* Ba9V4Ta2O24 (P-3m1), neutral O vacancy defect (Va_O), oxygen chemical potential at its upper limit: ML-r2SCAN meta-GGA energy of formation 4.62 eV
* Mo5Si3 (112) surface (I4/mcm): ML-r2SCAN meta-GGA H adsorption energy (r2SCAN) -0.99 eV
* YPt3/SiGe(100) stack: ML-r2SCAN meta-GGA areal energy density of the interface -0.35 J/m²
* amorphous In64Y27Hf9 oxide: ML-r2SCAN+rVV10 (remark: a learned potential made the glass) mass density 6.68 g/cm³
* InSi13Ni4Hg2Pt5 (Amm2): ML-r2SCAN meta-GGA K0 143 GPa
* Pd2RuP (101) surface (P2_1/m): ML-r2SCAN meta-GGA surface energy 1.57 J/m²
* magnesium in tantalum at 450 K: ML-r2SCAN meta-GGA grain boundary segregation free energy -0.65 eV
* CoInGa2 (Cmcm): ML-r2SCAN meta-GGA modulus of rigidity 43.8 GPa
* BaMg2Sb2(0001) on a ScTaO4(010) substrate: ML-r2SCAN+rVV10 with HSE06 band edges barrier height for holes going from the film to the substrate 4.56 eV
* VZn in contact with a-HfO2: ML-r2SCAN meta-GGA (remark: a learned potential made the glass; this method failed a lab check) effective work function of the metal on the dielectric 3.78 eV
* crystalline Mo3Ni on amorphous HfO2: ML-r2SCAN meta-GGA (remark: a learned potential made the glass) unrelaxed work of separation 2.61 J/m²
* Al0.3125Ga0.6875As/Al0.125Ga0.875As0.0625Sb0.9375 on In0.875Al0.125As(001): ML-HSE06 + SOC (remark: this method failed a lab check) barrier height for holes going from the first layer to the second layer -0.46 eV
* Ca4Y3Tm3Mg2Ga2 (P3m1): ML-r2SCAN meta-GGA intrinsic resistivity at 300 K 108 μΩ cm
* LiHfCoSn (F-43m): ML-r2SCAN meta-GGA E_f -0.38 eV/atom
* Sc3CSe2 (P-62m): ML-r2SCAN, quasi-harmonic to first order mean linear thermal expansion coefficient at 300 K from r2SCAN 10.7 ppm/°C
* AgGa5S8 (I422): ML-r2SCAN and r2SCAN+rVV10 high-frequency dielectric constant ε∞ 6.40
* MgZn2N2 (0001) surface (P-3m1): ML-RPBE adsorption energy of atomic hydrogen at the GGA-RPBE level 0.16 eV
* Sr3Mg9Sc4Te4Se14 (Pna2_1): ML-HSE06 hybrid DFT predicted bandgap 2.36 eV
* La2PdAu3 (Pmm2): ML-r2SCAN meta-GGA predicted bandgap 0.00 eV
* CeRhSn2 (Cmcm): ML-r2SCAN meta-GGA E_f -0.78 eV/atom
* Ca5Sr2O5(O2)2 (I4/mmm): ML-r2SCAN meta-GGA modulus of rigidity 54 GPa
* glassy Te-As-Y (36 at.% As and 26 at.% Y, balance Te): ML-r2SCAN+rVV10 (remark: a learned potential made the glass) mass density 5.32 g/cm³
* Ca3N2 (Pbcn): ML-r2SCAN meta-GGA K0 75 GPa
* Ru3V in contact with a-HfSiO4: ML-r2SCAN meta-GGA (remark: a learned potential made the glass; this method failed a lab check) effective work function of the metal on the dielectric 4.46 eV